# Estimates from a network trained on simulations for possibly hypothetical materials

According to ML-r²SCAN+rVV10, rhombohedral HgGaPSe [No. 160] (T/K = 300) has an isotopically pure lattice thermal conductivity of 2.21 W/(m K).

According to ML-r2SCAN, monoclinic K3Rb2Sn5O5 [No. 11] (T/K = 300) has an isotopically pure lattice thermal conductivity of 0.64 W/(m K).

According to ML-r2SCAN, orthorhombic K10Pt2Se5S2 [No. 20] (T/K = 300) has an isotopically pure lattice thermal conductivity of 0.72 W/(m K).

According to ML-r2SCAN, monoclinic Ba2Zn2NPO [No. 8] (T/K = 300) has an isotopically pure lattice thermal conductivity of 2.68 W/(m K).

According to ML-r2SCAN, monoclinic Ba3Sb2O6 [No. 12] (T/K = 300) has an isotopically pure lattice thermal conductivity of 1.15 W/(m K).

At the ML-r2SCAN level, orthorhombic La6Te2SeO18 [No. 19] (T/K = 300) shows an isotopically pure lattice thermal conductivity of 1.77 W/(m K).

According to ML-r2SCAN, Sc2AlGaFe2N6 [R-3m] (at 300 K) has an isotopically pure lattice thermal conductivity of 15.9 W/(m K).

At the ML-r²SCAN+rVV10 level, trigonal MgZn2As2 [No. 164] (temperature: 300) shows a mean lattice thermal conductivity with one isotope of each element at 300 K by the Boltzmann equation in r2SCAN of 2.54 W/(m K).